We used a machine-learned model to estimate what the named method would give for every value below; these are not calculations or measurements. Some random noise has been added.

The table lists the estimated r²SCAN+rVV10 separation energy per unit area (after relaxation, impurity kept on the side that minimizes the energy) for TiAl(101) bonded to ZrO2-terminated BaZrO3(001) (cubic perovskite type) with S at 0.46 monolayer coverage in between (remark: this method failed a lab check: a work of adhesion's change between two substrates) as 0.8 J/m2.
According to estimated r²SCAN+rVV10, the relaxed separation work (lower of the values for leaving the impurity on the film or on the substrate) for Cu(001)/ZrN(001) (rock salt type) with a sheet density of 6.0e14 F atoms per cm² between film and substrate (remark: this method has passed no lab check, and failed one on pairs that react) equals about 0.83 J/m2.
Estimated DFT-r2SCAN impurity-modified work of separation for a layer of Ba(110) on a substrate of MoC(10-10) (tungsten carbide type) with 1.1e15 B atoms per square centimetre sandwiched between them (remark: not checked against measurements): 2.4 J/m2.
For the Mo(110)-on-Sr-terminated SrHfO3(010) (orthorhombic perovskite type) interface carrying B impurities at 6.0e14 cm⁻² (remark: not checked against measurements), we find the estimated DFT-r2SCAN interfacial work of separation to be about 1.8 J/m2.
What does estimated r²SCAN+rVV10 give for the interfacial work of separation (both surfaces relaxed, impurity retained by the one that binds it more strongly) of NiAl(110) bonded to CoSi2(110) (fluorite type) with 9.2 atoms/nm² of F in between (remark: this method has passed no lab check, and failed one on pairs that react)? 0.5 J/m2.
We report the estimated DFT-r2SCAN relaxed work of separation (cost per unit area of detaching the film, with the impurity on the more favourable face) for an overlayer of Au(111) on Ta2Si(112) (CuAl2 type) with 6.9 atoms of O per square nanometre at the buried interface (remark: not checked against measurements) as 0.8 J/m2.
